Machine-learning estimates, not calculations

[surrogate r2SCAN+rVV10] SiC(110) [F-43m]/cubic RuTe2(110) stack: work of separation per unit area = 1.8 J/m^2
[surrogate r2SCAN+rVV10] Pmmn CuTe(001) on Pbam Ru5Si3(110): work of separation per unit area = 1.8 J/m^2
[surrogate r2SCAN+rVV10] orthorhombic perovskite YScO3(110)/orthorhombic GdScO3(110) stack: work of separation per unit area = 4 J/m^2
[surrogate r2SCAN+rVV10] Cr(110) on MgTiO3(10−14) (ilmenite structure) (remark: this method failed a lab check: a work of adhesion's change between two substrates): interface separation energy = 1.8 J/m^2
[surrogate r2SCAN+rVV10] P63/mmc Os(10-11) on P3221 SiO2(01-11) (remark: this method failed a lab check: work of separation): work of separation per unit area = 1.9 J/m^2
[surrogate r2SCAN+rVV10] t-HfO2(101)/cubic PrN(100) stack: work of separation per unit area = 1 J/m^2
[surrogate r2SCAN+rVV10] hexagonal SrAg5(0001)/cubic PrB6(111) stack: work of separation per unit area = 1.6 J/m^2
[surrogate r2SCAN+rVV10] face-centered cubic Pt(100)/inverse perovskite Ti3InN(100) stack: work of separation per unit area = 5.2 J/m^2
[surrogate r2SCAN+rVV10] cubic MgAu(110)/hexagonal AlN(10-10) stack (remark: this method failed a lab check: work of separation): work of separation per unit area = 1.6 J/m^2
[surrogate r2SCAN+rVV10] hexagonal La10Si8O3(10-10)/rosiaite-type PbSb2O6(11-20) stack (remark: this method failed a lab check: work of separation): work of separation per unit area = 2.7 J/m^2
[surrogate r2SCAN+rVV10] cubic Nb3Ge(111)/monoclinic TaSe3(10-1) stack: work of separation per unit area = 2.4 J/m^2
[surrogate r2SCAN+rVV10] Fm-3m PbSe(100) on P-3m1 MgCl2(0001): work of separation per unit area = 0.2 J/m^2
[surrogate r2SCAN+rVV10] orthorhombic Ba3P4(010)/rhombohedral Sr2NBr(10-14) stack: work of separation per unit area = 0.5 J/m^2
[surrogate r2SCAN+rVV10] orthorhombic ZrGe2(010)/fluorite-type PtIn2(110) stack: work of separation per unit area = 2.1 J/m^2
[surrogate r2SCAN+rVV10] P4/mbm Hf3Si2(110) on Immm Nb3B4(101): work of separation per unit area = 4.7 J/m^2
[surrogate r2SCAN+rVV10] orthorhombic Sr3Sn2O7(100)/tetragonal BaMoO4(001) stack: work of separation per unit area = 0.9 J/m^2
[surrogate r2SCAN+rVV10] Fm-3m ErSb(100) on Pm-3m Ni3Ge(111): work of separation per unit area = 2.1 J/m^2
[surrogate r2SCAN+rVV10] orthorhombic SrCaGe(101)/wurtzite-stannite Cu2HgSiS4(110) stack: work of separation per unit area = 1.4 J/m^2
[surrogate r2SCAN+rVV10] tetragonal Ti2N(111)/hexagonal Dy(0001) stack: work of separation per unit area = 3 J/m^2
[surrogate r2SCAN+rVV10] R-3c Cr2O3(10-11) on Fm-3m YN(100): work of separation per unit area = 2 J/m^2
[surrogate r2SCAN+rVV10] Fm-3m LuS(100) on P-3m1 Tm2O2S(0001) (remark: this method failed a lab check: work of separation): work of separation per unit area = 2 J/m^2
[surrogate r2SCAN+rVV10] tetragonal SrGa4(103)/tetragonal TiAl(110) stack: work of separation per unit area = 2 J/m^2
[surrogate r2SCAN+rVV10] R-3c GaF3(10-14) on Fm-3m Cs2PtCl6(100): work of separation per unit area = 0.3 J/m^2
[surrogate r2SCAN+rVV10] Sc(0001) on YB2(10−11) (aluminium diboride structure) (remark: this method has passed no lab check, and failed one on pairs that react): interface separation energy = 2.7 J/m^2
[surrogate r2SCAN+rVV10] orthorhombic ZrGe2(010)/cubic SrTe(100) stack (remark: this method failed a lab check: work of separation): work of separation per unit area = 0.7 J/m^2
[surrogate r2SCAN+rVV10] orthorhombic IrGe(001)/cubic PbS(111) stack (remark: this method failed a lab check: work of separation): work of separation per unit area = 0.9 J/m^2
[surrogate r2SCAN+rVV10] body-centered cubic W(110)/cubic PbS(111) stack (remark: this method failed a lab check: work of separation): work of separation per unit area = 0.8 J/m^2
[surrogate r2SCAN+rVV10] tetragonal Mo2N(001)/tetragonal MgF2(100) stack (remark: this method failed a lab check: work of separation): work of separation per unit area = 0.9 J/m^2
[surrogate r2SCAN+rVV10] orthorhombic Cu2SnTe3(121)/tetragonal AgInSe2(101) stack (remark: this method failed a lab check: work of separation): work of separation per unit area = 0.6 J/m^2
[surrogate r2SCAN+rVV10] P21/c Pt5Se4(001) on Pnma YScO3(001) (remark: this method failed a lab check: work of separation): work of separation per unit area = 0.9 J/m^2
[surrogate r2SCAN+rVV10] Ru(0001) on Ti-ended Ti2SC(0001) (211 MAX structure) (remark: this method has passed no lab check, and failed one on pairs that react): interface separation energy = 5.3 J/m^2
[surrogate r2SCAN+rVV10] Pb(001)/B-type pentoxide-type Nb2O5(110) stack (remark: this method failed a lab check: a work of adhesion's change between two substrates): interface separation energy = 0.5 J/m^2